Calculated results with some random noise added

[approximate HSE06] zinc-blende ZnSe in F-43m, single Li atom replacing Zn in the first coordination shell of Al at a site normally held by Zn: neutral complex dissociation energy = 3.26 eV
[approximate HSE06] monoclinic HfO2, S at a site normally held by O next to Ta occupying one Hf site (remark: a level of S_O–Ta_Hf may be missing): association energy for S_O(0) + Ta_Hf(-1) → S_O–Ta_Hf(-1) = 0.32 eV